Machine-learning estimates, not calculations

Calculations on interstitial C next to interstitial N in A-La2O3 with ML-predicted HSE06 yield an energy released by the reaction C_i(+4) + N_i(+3) → C_i–N_i(+7) of -1.1 eV. Calculations on a complex of tin in place of one gallium atom and tantalum substituting for gallium in hexagonal GaN with surrogate HSE06 yield a binding energy (positive if they attract) (Sn_Ga(+1) + Ta_Ga(0) → Sn_Ga–Ta_Ga(+1)) of 0.15 eV.